Estimates, from a fitted model

Columns: ML-estimated Debye temperature Θ_D [kelvin]; ML-estimated energy of formation [eV/atom]
MgPd2Hf = 228, -0.76
NiSrB = 304, -0.27
CuGdGe = 304, -0.70
Nb0.41Zr0.59 = 185, -0.05
Cu2Ba2PSe5 (C2/m, monoclinic) = 209, -1.08
Ti2Sb0.92Ge0.08 = 306, -0.59
N2FeZr = 534, -1.14
YCoO(PO4) = 505, -2.84